Surrogate-model predictions

Li on Be's site next to a vacancy of O in wurtzite BeO (space group P63mc) was studied in ML-hybrid DFT (HSE06), where its binding energy of the complex for Fermi level in the middle of the gap (positive means attraction) equals 0.91 eV.

The Al–Li complex (Al(Ge)–Li(i)) in rutile germania was studied in ML-predicted hybrid DFT (HSE06), where its binding energy of the complex for neutral pair from neutral constituents (positive means attraction) equals 4.02 eV.

Within ML-predicted DFT (r2SCAN), diffusion of B-site Sr via B vacancies in zinc blende boron arsenide (q = +2) is found to have a migration barrier of 3.5 eV.

Within ML-hybrid DFT (HSE06), the K–Sc complex (K(Hf)–Sc(Hf)) in monoclinic hafnia (remark: shallow levels aren't counted) is found to have an E_c − ε(4-/2-) of 3.42 eV.

Within ML-predicted DFT (r2SCAN), migration of the Sb interstitial in rutile stannic oxide (q = -1) is found to have a migration barrier of 0.73 eV.

N on As's site next to interstitial Be in zinc-blende AlAs (space group F-43m) was studied in ML-estimated hybrid DFT (HSE06), where its binding energy of the complex for (N(As)-Be(i))•• formed from N(As)× + Be(i)•• (positive means attraction) equals 0.31 eV.

The Zn–O complex (Zn(Ga)–O(i)) in monoclinic gallium(III) oxide was studied in estimated hybrid DFT (HSE06), where its binding energy of the complex for neutral pair from neutral constituents (positive means attraction) equals 1.29 eV.

The Ni–O complex (Ni(i)–O(i)) in 4H-silicon carbide (space group P63mc, no. 186) was studied in ML-predicted hybrid DFT (HSE06) (remark: shallow levels aren't counted), where its E_c − ε(2-/0) equals 0.42 eV.

Sn on Si's site next to interstitial Mn in diamond cubic Si (space group Fd-3m) was studied in ML-estimated hybrid DFT (HSE06) (remark: shallow levels aren't counted), where its E_c − ε(0/1+) equals 0.11 eV.

Within ML-hybrid DFT (HSE06), the Bi–S complex (Bi(Si)–S(Ge)) in zinc blende Si0.5Ge0.5 (space group F-43m, no. 216) (long-range-ordered alloy) is found to have a binding energy of the complex for Fermi level at the conduction band minimum (positive means attraction) of 1.33 eV.

Within ML-estimated hybrid DFT (HSE06), La on Si's site next to Nb on Si's site in Si2N2O (space group Cmc21) (remark: shallow levels aren't counted) is found to have an ε(0/1+) − E_v of 1.09 eV.

Within estimated hybrid DFT (HSE06), C on Ga's site next to Hf on Ga's site in wurtzite GaN (space group P63mc) (remark: shallow levels aren't counted) is found to have an ε(0/1+) − E_v of 3.02 eV.

The In–Cu complex (In(Zr)–Cu(i)) in monoclinic zirconium dioxide was studied in ML-hybrid DFT (HSE06), where its binding energy of the complex for (In(Zr)-Cu(i))• formed from In(Zr)′ + Cu(i)•• (positive means attraction) equals 0.72 eV.

Within estimated hybrid DFT (HSE06), interstitial H next to interstitial N in diamond-cubic Ge (space group Fd-3m) is found to have a binding energy of the complex for (H(i)-N(i))× formed from H(i)• + N(i)′ (positive means attraction) of 2.24 eV.

The Be–Nb complex (Be(Si)–Nb(Si)) in α-quartz silicon dioxide (space group P3221, no. 154) was studied in ML-estimated hybrid DFT (HSE06), where its binding energy of the complex for (Be(Si)-Nb(Si))′ formed from Be(Si)′′ + Nb(Si)• (positive means attraction) equals 2.72 eV.

The Si–Cr complex (Si(O)–Cr(i)) in hexagonal lanthana (space group P-3m1, no. 164) was studied in ML-predicted hybrid DFT (HSE06) (remark: shallow levels aren't counted), where its ε(2-/1-) − E_v equals 4.09 eV.

Si migration by the interstitial mechanism in ZnTe (space group F-43m) (zinc-blende, charge +1) was studied in ML-estimated DFT (r2SCAN), where its migration barrier equals 0.72 eV.

The Al–Si complex (Al(Zr)–Si(Zr)) in ordered Hf0.5Zr0.5O2 (space group Pc, no. 7) (long-range-ordered alloy) was studied in ML-hybrid DFT (HSE06), where its binding energy of the complex for (Al(Zr)-Si(Zr))× formed from Al(Zr)× + Si(Zr)× (positive means attraction) equals 0.71 eV.

Within ML-predicted DFT (r2SCAN), migration of the Bi interstitial in aluminum nitride (AlN) (q = +1) is found to have a migration barrier of 1.21 eV.

Within ML-estimated hybrid DFT (HSE06), the Sb–Zr complex (Sb(Y)–Zr(Y)) in cubic yttria is found to have a binding energy of the complex for neutral pair from neutral constituents (positive means attraction) of 0.78 eV.

Within ML-predicted hybrid DFT (HSE06), a vacancy of N next to interstitial Cr in BN (space group F-43m) (remark: shallow levels aren't counted) is found to have an ε(1+/2+) − E_v of 2.04 eV.

Within ML-estimated hybrid DFT (HSE06), Ca on Al's site next to Sn on Al's site in α-Al2O3 (space group R-3c) (remark: shallow levels aren't counted) is found to have an ε(2-/0) − E_v of 6.21 eV.

The Ag–C complex (Ag(Ga)–C(i)) in gallium(III) arsenide (GaAs) was studied in surrogate hybrid DFT (HSE06) (remark: shallow levels aren't counted), where its ε(1-/0) − E_v equals 0.7 eV.

Within ML-predicted hybrid DFT (HSE06), the In–Re complex (In(Zn)–Re(Zn)) in zinc(II) oxide (ZnO) is found to have a binding energy of the complex for neutral pair from neutral constituents (positive means attraction) of -0.42 eV.

Within estimated hybrid DFT (HSE06), vanadium migration by the interstitial mechanism in WS2 (space group P63/mmc) (bulk 2H, charge +1) is found to have a migration barrier of 1.04 eV.

Within ML-hybrid DFT (HSE06), the Ge–Ge complex (Ge(Al)–Ge(Al)) in rhombohedral LAO (space group R-3c, no. 167) is found to have a binding energy of the complex for Fermi level at the conduction band minimum (positive means attraction) of 0.09 eV.

Within ML-hybrid DFT (HSE06), Cd on Zn's site next to a vacancy of Se in zinc-blende ZnSe (space group F-43m) is found to have a binding energy of the complex for neutral pair from neutral constituents (positive means attraction) of 0.72 eV.

The In–Mn complex (In(Ti)–Mn(Ti)) in rutile (titania) was studied in ML-predicted hybrid DFT (HSE06), where its binding energy of the complex for Fermi level in the middle of the gap (positive means attraction) equals 0.05 eV.

Within surrogate hybrid DFT (HSE06), Li on Ga's site next to Na on Zn's site in InGaZnO4 (space group P2/m) (an ordered alloy) is found to have a binding energy of the complex for (Li(Ga)-Na(Zn))′ formed from Li(Ga)× + Na(Zn)′ (positive means attraction) of 0.44 eV.

Within estimated hybrid DFT (HSE06), the Ni–Cr complex (Ni(Ga)–Cr(i)) in gallium antimonide (GaSb) (remark: shallow levels aren't counted) is found to have an ε(0/1+) − E_v of 0.21 eV.

Migration of the Br interstitial in rhombohedral yttrium oxyfluoride (q = +1) was studied in ML-estimated DFT (r2SCAN), where its migration barrier equals 1.36 eV.

Within ML-hybrid DFT (HSE06), Bi on C's site next to P on C's site in C (space group Fd-3m) (remark: shallow levels aren't counted) is found to have an E_c − ε(0/1+) of 3.17 eV.